Task: estimate the ML-r2SCAN+rVV10 with HSE06 band edges result for BaTiO₃(010) [Amm2] on a RbNdSe₂(10-11) [R-3m] substrate (remark: 4f levels left out).
Answer: valence offset (film less substrate) -1.9 eV

Q: What does ML-r2SCAN+rVV10 with HSE06 band edges give for Fm-3m MgSe(100) on I-4 Hg2GeSe4(001)?
A: The valence offset (film less substrate) is 0.1 eV.

Q: What does ML-r2SCAN+rVV10 with HSE06 band edges give for I23 Bi12SiO20(110) on F-43m AgI(111)A, fit 2?
A: The valence offset (film less substrate) is -1.1 eV.

Task: estimate the ML-r2SCAN+rVV10 with HSE06 band edges result for MgV₂O₆(001) [C2/m] on a BaCl₂(001) [Pnma] substrate.
Answer: valence offset (film less substrate) -0.3 eV

Task: estimate the ML-r2SCAN+rVV10 with HSE06 band edges result for P2/c InTaO4(010) on P63mc CdS(11-20).
Answer: valence offset (film less substrate) -1.4 eV

Task: estimate the ML-r2SCAN+rVV10 with HSE06 band edges result for KI(100) [Fm-3m] on a SrEr₂O₄(001) [Pnma] substrate (remark: 4f levels left out).
Answer: valence offset (film less substrate) 0.1 eV

Q: What does ML-r2SCAN+rVV10 with HSE06 band edges give for CeO₂(110) [Fm-3m] on a CuInO₂(11-20) [R-3m] substrate?
A: The valence offset (film less substrate) is -1.9 eV.

Q: What does ML-r2SCAN+rVV10 with HSE06 band edges give for BaSrTi₂O₆(100) [I4mm] [perovskite (110)] on an InVO₄(011) [Cmcm] substrate, fit 2?
A: The valence offset (film less substrate) is 1.0 eV.